# Learned estimates of DFT results (not simulated directly)

We ran ML-r2SCAN+rVV10 shifted to the HSE06 gap on Ba₄SbAsO in I4mm, tetragonal and found that its η_max of an ideal 0.5 μm thick solar cell (direct transitions only) is 31.6 %. We ran ML-r2SCAN shifted to the HSE06 gap on Ba₄As₆O₁₉ in I23, cubic and found that its η_max of an ideal 0.5 μm thick solar cell (direct transitions only) is 1.0 %. When Ba₂GeS₄ in I-42m, tetragonal is calculated with ML-r2SCAN shifted to the HSE06 gap, the η_max of an ideal 0.5 μm thick solar cell (direct transitions only) is 0.2 %. We ran ML-r2SCAN shifted to the HSE06 gap on YAsS₄ in I4₁/acd, tetragonal and found that its η_max of an ideal 0.5 μm thick solar cell (direct transitions only) is 5.6 %. We ran ML-r2SCAN shifted to the HSE06 gap on Sc₃Y₃SmKO₁₄ in C2, monoclinic and found that its η_max of an ideal 0.5 μm thick solar cell (direct transitions only) is 0.0 %. We ran ML-r2SCAN+rVV10 shifted to the HSE06 gap on InPb₂CsCl₆ in R-3, rhombohedral and found that its η_max of an ideal 0.5 μm thick solar cell (direct transitions only) is 0.5 %. We ran ML-r2SCAN+rVV10 shifted to the HSE06 gap on Au₁₆Mg₇CaS₁₆ in I-42d, tetragonal and found that its η_max of an ideal 0.5 μm thick solar cell (direct transitions only) is 15.6 %. We ran ML-r2SCAN shifted to the HSE06 gap on CeBi₂Li₃S₆ in C2/m, monoclinic and found that its η_max of an ideal 0.5 μm thick solar cell (direct transitions only) is 3.9 %. When AlBiSr₂Se₅ in Cmc2₁, orthorhombic is calculated with ML-r2SCAN shifted to the HSE06 gap, the η_max of an ideal 0.5 μm thick solar cell (direct transitions only) is 9.3 %. When NH4VYTa2O8(OH) in P21/c is calculated with ML-r2SCAN+U shifted to the HSE06 gap, the η_max of an ideal 0.5 μm thick solar cell (direct transitions only) is 0.0 %. We ran ML-r2SCAN shifted to the HSE06 gap on Pr2Pd2O7 in P21 and found that its η_max of an ideal 0.5 μm thick solar cell (direct transitions only) is 17.3 %. When CsTl4Ge4Te2S3 in P21 is calculated with ML-r2SCAN+rVV10 shifted to the HSE06 gap, the η_max of an ideal 0.5 μm thick solar cell (direct transitions only) is 23.6 %. We ran ML-r2SCAN+U shifted to the HSE06 gap on VAmFeO₅ in C2/c, monoclinic and found that its η_max of an ideal 0.5 μm thick solar cell (direct transitions only) is 20.4 %. When Zn₇NbMgY₇O₃₂ in Pc, monoclinic is calculated with ML-r2SCAN+U shifted to the HSE06 gap, the η_max of an ideal 0.5 μm thick solar cell (direct transitions only) is 0.1 %. When TaZrCrO₆ in P4₂nm, tetragonal is calculated with ML-r2SCAN+U shifted to the HSE06 gap, the η_max of an ideal 0.5 μm thick solar cell (direct transitions only) is 0.0 %. When TiIrRbI₆ in C2/c, monoclinic is calculated with ML-r2SCAN+U+rVV10 shifted to the HSE06 gap, the η_max of an ideal 0.5 μm thick solar cell (direct transitions only) is 17.6 %.